Estimates for ideal, clean interfaces

Task: estimate the ML-estimated r2SCAN+rVV10 result for P21/c MoO2(010) on R-3c Ti2O3(01-12).
Answer: work of separation 1.85 J/m²

Q: What does ML-estimated r2SCAN+rVV10 give for Im-3m K(100) on R-3 CaSnO3(10-14) (remark: this method failed a lab check: work of separation)?
A: The work of separation is 0.86 J/m².

Q: What does ML-estimated r2SCAN+rVV10 give for a trigonal GeO₂(101̄1)/orthorhombic Al₂TiO₅(010) junction?
A: The work of separation is 1.39 J/m².

Q: What does ML-estimated r2SCAN+rVV10 give for a MAX-phase Ti₂GaN(0001)/orthorhombic Fe₃Al₂Si₄(001) junction?
A: The work of separation is 4.22 J/m².

Q: What does ML-estimated r2SCAN+rVV10 give for a hexagonal Ta₂AlC(0001)/cubic HfN(100) junction?
A: The work of separation is 3.13 J/m².

Task: estimate the ML-estimated r2SCAN+rVV10 result for a cubic SrPd₂(111)/hexagonal NbSi₂(0001) junction.
Answer: work of separation 2.4 J/m²

Task: estimate the ML-estimated r2SCAN+rVV10 result for a cubic YNiBi(110)/cubic CdTe(100) junction.
Answer: work of separation 1 J/m²

Q: What does ML-estimated r2SCAN+rVV10 give for R-3 ZnSnF6(01-12) on Pnma K2SO4(100)?
A: The work of separation is 0.47 J/m².

Q: What does ML-estimated r2SCAN+rVV10 give for a hexagonal ZrB₂(112̄0)/orthorhombic BaPd(111) junction?
A: The work of separation is 2.22 J/m².

Q: What does ML-estimated r2SCAN+rVV10 give for a hexagonal NbN(101̄0)/cubic ZrRu(100) junction?
A: The work of separation is 4.13 J/m².

Q: What does ML-estimated r2SCAN+rVV10 give for a tetragonal Nb₅Ge₃(110)/rhombohedral Al₂O₃(011̄2) junction (remark: this method failed a lab check: work of separation)?
A: The work of separation is 1.64 J/m².

Q: What does ML-estimated r2SCAN+rVV10 give for P63/mmc Tl(10-11) on Fm-3m PrH2(111)?
A: The work of separation is 1.05 J/m².

Task: estimate the ML-estimated r2SCAN+rVV10 result for a cubic RuAl(100)/fcc Au(110) junction.
Answer: work of separation 3.42 J/m²

Task: estimate the ML-estimated r2SCAN+rVV10 result for a tetragonal Zr₂Ni(110)/tetragonal CoSn₂(110) junction.
Answer: work of separation 4.16 J/m²

Q: What does ML-estimated r2SCAN+rVV10 give for a Rh(111) coating on TiAl-terminated Ti₃AlN(111) (remark: this method has passed no lab check, and failed one on pairs that react)?
A: The work of separation is 5.98 J/m².

Task: estimate the ML-estimated r2SCAN+rVV10 result for a fcc Ag(111)/kagome CoSn(101̄0) junction.
Answer: work of separation 2.29 J/m²